According to ML-r²SCAN with HSE06 band edges, a substitutional Mg impurity at the Cu site in copper gallium sulfide (CuGaS₂) in I4̄2d, #122 (at the chemical potential limit most favorable to the defect) (remark: further charges may be stable) has a formation energy with Fermi level at valence band top (charge 0) of 1.6 eV.
According to ML-r2SCAN, HfNiIrFe in Pmmm has a daylight through a 10 nm film of 13 %.
At the ML-HSE06 level, ordered HgTe₀.₇₅S₀.₂₅ in P4̄3m, #215 shows a net magnetic moment of 0.00 μB per atom.
According to ML-r2SCAN, P5S4 in P21/c has an elastic constant (C44) of 7 GPa.
According to ML-r2SCAN, scandium silicide (ScSi₂) in Imma, #74 has a rms Fermi velocity of 6.2 ×10⁵ m/s.
According to ML-r2SCAN, Zn₄Ni₆Ir₃ intermetallic in C2/m, #12 has an elastic constant (C12) of 174 GPa.
According to ML-r2SCAN, Tl₄SnAsN₂ in P6̄m2, #187 has a resistivity times mean free path along best axis of 29 ×10⁻¹⁶ Ω m².
According to ML-r2SCAN, strontium bismuth oxide (Sr₃BiO₆) in R3̄, #148 has a formation energy with spin-orbit coupling of -2.2 eV/atom.
According to ML-r²SCAN shifted to the HSE06 gap, NaYbThZrN₄ in P1̄, #2 has a direct absorption at 589 nm of 2 per μm.
At the ML-r²SCAN+rVV10 level, Cs₄RbGaCo₄Ge₂Se₁₁ in P1̄, #2 shows a distance to the next valence band of its spin of 0.01 eV.
At the ML-r2SCAN level, Gd₁₀TaAg₆W intermetallic in I4/mcm, #140 shows a Young's modulus of 65 GPa.
At the ML-r2SCAN level, ordered Ba₂.₅Ca₀.₅Ag in Immm, #71 shows a highest plasma frequency of 2.1 eV.